* Mn3CrGa3Ni intermetallic [Pm, no. 6]: ML-r²SCAN ω_p 2.9 eV
* single-layer MoSi2N4 contacted by Mo(110): ML-r²SCAN+rVV10 unrelaxed work of adhesion 0.9 J/m²